Estimates for ideal, clean interfaces

According to ML-r2SCAN+rVV10, Cmcm ZrSi2(021) on Pm-3m TlCl(110) (remark: this method failed a lab check: work of separation) has a separation work of 0.54 J/m^2. At the ML-r2SCAN+rVV10 level, Fm-3m TaN(100) on Pm-3m BaZrO3(100) (remark: this method failed a lab check: work of separation) shows a separation work of 2.04 J/m^2. At the ML-r2SCAN+rVV10 level, a film of cubic ScS(100) on tetragonal BaTe3(001) (remark: this method failed a lab check: work of separation) shows a separation work of 0.79 J/m^2. According to ML-r2SCAN+rVV10, a film of cubic antiperovskite K3OI(100) on M-LiTa3O8(110) has a separation work of 0.86 J/m^2.